Rough figures, taken from calculations and perturbed at random.

Evaluating the segregation energy per defect for a (10-15) grain boundary in ruthenium with carbon occupying interstice 2, carbon replacing the host atom at the spacious site and sulfur replacing that at the compressed site with approximate r2SCAN (Ansatz, on a learned potential's structure, coarse mesh) gives -1.21 eV.
[approximate r2SCAN+rVV10 with HSE06 band edges] The electron barrier from the lower sheet into the upper for a bilayer with In2Se3-tet on top of tin diselenide (remark: unreliable, as it has next to no gap) is 1.05 eV.
Evaluating the transition level above valence band (0/-1) for a F–Li defect pair (F_{O}–Li_{Ga}) in monoclinic gallium oxide with approximate PBE0 gives about 1.65 eV.
Approximate HSE06 hybrid DFT puts the binding energy (positive if they attract) (Fermi level at the host's own trapped electron's level) for a F–F defect pair (F_{O}–F_{O}) in zircon (ZrSiO4) (remark: the host may rearrange around F_O(-1)) at -0.6 eV.
With the approximate r2SCAN+rVV10 with HSE06 band edges functional, the hole barrier from the lower sheet into the upper for a bilayer with bismuth oxychloride on top of mercuric iodide (remark: this method failed a lab check: barrier for holes) works out to 1.60 eV.
System: a N–vacancy defect pair (N_{O}–Va_{O}) in monoclinic zirconia; functional: approximate HSE06 hybrid DFT; binding energy (positive if they attract) (between neutral defects): about 2.43 eV.
If approximate r2SCAN+rVV10 with HSE06 band edges is used for the α-BaCu2S2(101)/rhombohedral sodium yttrium sulfide (0001) heterojunction, the resulting valence offset (film less substrate) is about 2.29 eV.
For reference, the approximate r2SCAN with HSE06 band edges electron barrier for TaRh3 on a germanium(110) substrate (remark: this method failed its lab check) is 1.38 eV.
For reference, the approximate r2SCAN meta-GGA vacancy formation energy for Ni migration by the vacancy mechanism in Rh (Fm-3m, fcc, on Rh's site, paired with a vacancy of Rh) is 2.1 eV.
If approximate HSE06 hybrid DFT is used for an Al–Mn defect pair (Al_{Ga}–Mn_{Ga}) in wurtzite gallium nitride (P63mc), the resulting binding energy (positive if they attract) (between neutral defects) is 0.08 eV.
The upper bound on the migration barrier (in all three dimensions) that approximate r2SCAN meta-GGA assigns to S migration by the interstitial mechanism in HfO2 (Pca21, polar orthorhombic, charge +2) is 1.9 eV.
